Estimates for ideal, clean interfaces

1. cubic DyH<sub>2</sub>(111)/tetragonal La<sub>2</sub>O<sub>2</sub>Te(101): ML-estimated r²SCAN+rVV10 (remark: this method failed a lab check: work of separation) interface separation energy 0.68 J/m²
2. tetragonal CuAl<sub>2</sub>(101)/tetragonal NbAs(103): ML-estimated r²SCAN+rVV10 interface separation energy 1.86 J/m²
3. orthorhombic W<sub>2</sub>C(010)/perovskite Ti<sub>3</sub>AlC(110): ML-estimated r²SCAN+rVV10 interface separation energy 5.12 J/m²
4. hexagonal Zr<sub>5</sub>Si<sub>3</sub>(0001)/bcc Nb(111): ML-estimated r²SCAN+rVV10 interface separation energy 4.47 J/m²
5. hexagonal TiB<sub>2</sub>(10-11)/cubic Fe(111): ML-estimated r²SCAN+rVV10 interface separation energy 3.79 J/m²
6. fcc Pb(111)/tetragonal ZrO<sub>2</sub>(101): ML-estimated r²SCAN+rVV10 (remark: this method failed a lab check: work of separation) interface separation energy 0.58 J/m²
7. trigonal GaPO<sub>4</sub>(0001)/hexagonal MnTe(10-12): ML-estimated r²SCAN+rVV10 interface separation energy 1.33 J/m²
8. cubic PtSn<sub>2</sub>(110)/CsCl-type NdHg(111): ML-estimated r²SCAN+rVV10 interface separation energy 2.07 J/m²
9. P63/mcm Zr5Ge3(10-10) on I4/mmm OsAl2(001): ML-estimated r²SCAN+rVV10 (remark: this method failed a lab check: work of separation) interface separation energy 3.53 J/m²
10. hexagonal Zr(10-11)/tetragonal TaMoN(001): ML-estimated r²SCAN+rVV10 interface separation energy 3.39 J/m²
11. orthorhombic Rb<sub>2</sub>PtS<sub>2</sub>(011)/orthorhombic KAs(001): ML-estimated r²SCAN+rVV10 interface separation energy 0.39 J/m²
12. L10 MnPt(110)/η′-Cu<sub>6</sub>Sn<sub>5</sub>(100): ML-estimated r²SCAN+rVV10 interface separation energy 2.48 J/m²
13. rhombohedral BaGeF<sub>6</sub>(11-20)/trigonal PtS<sub>2</sub>(0001): ML-estimated r²SCAN+rVV10 interface separation energy 0.21 J/m²
14. hexagonal TiB<sub>2</sub>(10-12)/cubic NiAl(110): ML-estimated r²SCAN+rVV10 interface separation energy 3.2 J/m²
15. OsO<sub>2</sub>(101) with a Pb(001) overlayer: ML-estimated r²SCAN+rVV10 (remark: this method has passed no lab check, and failed one on pairs that react) work of interfacial separation per unit area 1.05 J/m²
16. rhombohedral PtTe(0001)/C15 YNi<sub>2</sub>(100): ML-estimated r²SCAN+rVV10 interface separation energy 2 J/m²